ML estimates for known or invented materials:

When Cu8Fe2O5(AsO4)4 (C2) is calculated with ML-r2SCAN+U and HSE06, the total infrared intensity is 23001 km/mol.

When Li2Co3Ge4O12 (P-1) is calculated with ML-r2SCAN and HSE06, the total infrared intensity is 12187 km/mol.

When Si2As2H7 (P-1) is calculated with ML-r2SCAN, the total infrared intensity is 3174 km/mol.

We ran ML-r2SCAN on Sr2CaZnS4O16 (R-3) and found that its total infrared intensity is 14509 km/mol.

When PrB2O4F (P-1) is calculated with ML-r2SCAN, the total infrared intensity is 7228 km/mol.

When KLiSe (P4/nmm) is calculated with ML-r2SCAN+rVV10 and r2SCAN, the total infrared intensity is 605 km/mol.

When K3Tl(SO4)2 (P-3m1) is calculated with ML-r2SCAN, the total infrared intensity is 7409 km/mol.

When KAsP2O7 (C2) is calculated with ML-r2SCAN, the total infrared intensity is 9130 km/mol.

We ran ML-PBEsol+U on K6Ta6Pb4I4O17 (P1) and found that its total infrared intensity is 20193 km/mol.

When W3GeSe8 (P-6m2) is calculated with ML-r2SCAN+rVV10 and r2SCAN, the total infrared intensity is 329 km/mol.

We ran ML-r2SCAN on LiInS2 (Pna21) and found that its total infrared intensity is 1344 km/mol.

When BaSrMn2O2Te2 (P3m1) is calculated with ML-r2SCAN, the total infrared intensity is 3236 km/mol.

We ran ML-r2SCAN on Ba8In3Ga4RhO20 (P21) and found that its total infrared intensity is 19861 km/mol.

When Ba4Sn2Se4SO3 (P21/m) is calculated with ML-r2SCAN+rVV10 and r2SCAN, the total infrared intensity is 4716 km/mol.

When ZrMnNiBi2O8 (P2/c) is calculated with ML-r2SCAN, the total infrared intensity is 15413 km/mol.

When CuMnF6 (R-3) is calculated with ML-r2SCAN+U and HSE06, the total infrared intensity is 3028 km/mol.

When Ga2FeH9N6 (Ibam) is calculated with ML-r2SCAN and HSE06, the total infrared intensity is 7548 km/mol.

When BiOF (I-4) is calculated with ML-r2SCAN and HSE06, the total infrared intensity is 1960 km/mol.

When YCl3 (Pm-3m) is calculated with ML-r2SCAN, the total infrared intensity is 833 km/mol.

We ran ML-r2SCAN+U and HSE06 on AgVF5 (C2/c) and found that its total infrared intensity is 2985 km/mol.

When BiYO3 (Pnma) is calculated with ML-r2SCAN, the total infrared intensity is 5025 km/mol.

When AgLa(CO3)2 (Pmc21) is calculated with ML-r2SCAN, the total infrared intensity is 8679 km/mol.

We ran ML-r2SCAN on BaSrCr2O8 (R-3) and found that its total infrared intensity is 6341 km/mol.

When BaSr2Ti2Ni3C4O18 (P-1) is calculated with ML-r2SCAN+U and HSE06, the total infrared intensity is 27909 km/mol.

We ran ML-r2SCAN on CdSnAsP (I212121) and found that its total infrared intensity is 1034 km/mol.

We ran ML-r2SCAN on GaAl2BO6 (Pna21) and found that its total infrared intensity is 8325 km/mol.

When BaSe3O4F6 (Fm-3m) is calculated with ML-r2SCAN, the total infrared intensity is 5850 km/mol.

When Ca4Ge7Te9Se4 (P31m) is calculated with ML-r2SCAN+rVV10 and r2SCAN, the total infrared intensity is 7434 km/mol.

When CaAl4O7 (C2/c) is calculated with ML-r2SCAN, the total infrared intensity is 7939 km/mol.

We ran ML-r2SCAN on Cd7HgTeSe7 (Cc) and found that its total infrared intensity is 2331 km/mol.

We ran ML-r2SCAN+rVV10 and r2SCAN on Ga3AsS3 (P2221) and found that its total infrared intensity is 2080 km/mol.

We ran ML-r2SCAN on Cl2InTaO7 (Imma) and found that its total infrared intensity is 10810 km/mol.